Estimated by a model fitted to DFT

Task: estimate the ML-r2SCAN+rVV10 result for MnIr(101) grown on P(010) (remark: this method failed a lab check: work of separation).
Answer: work of separation 2 J/m²

Q: What does ML-r2SCAN+rVV10 give for MgCu2(111) grown on V2AlC(0001)?
A: The work of separation is 4.4 J/m².

Task: estimate the ML-r2SCAN+rVV10 result for Ag(111) grown on VTc(111).
Answer: work of separation 2.7 J/m²

Task: estimate the ML-r2SCAN+rVV10 result for I4/mcm Hf2Si(001) on P63/mmc AuSn(10-11).
Answer: work of separation 3.4 J/m²

Q: What does ML-r2SCAN+rVV10 give for P63/mmc V2AlC(0001) on Fd-3m Si(111) (remark: this method failed a lab check: work of separation)?
A: The work of separation is 3.9 J/m².

Task: estimate the ML-r2SCAN+rVV10 result for PtGe2(010) grown on KZnF3(100) (remark: this method failed a lab check: work of separation).
Answer: work of separation 0.6 J/m²

Q: What does ML-r2SCAN+rVV10 give for Fm-3m ScSb(100) on Pm-3m ScAl3(110)?
A: The work of separation is 1.6 J/m².

Task: estimate the ML-r2SCAN+rVV10 result for I-42m Cu2ZnSiTe4(001) on Fm-3m CoO(100).
Answer: work of separation 0.9 J/m²